Output of a DFT surrogate for real and hypothetical materials

crystal & space group & functional & estimated hydrostatic deformation potential of the lowest direct gap (dE/d ln V) [eV] \\
\hline
Zn3Ti2MnN6 & P-1, No. 2 & ML-DFT-r2SCAN & -0.56 \\
In3IrS6 & R-3, No. 148 & ML-DFT-r2SCAN & -4.76 \\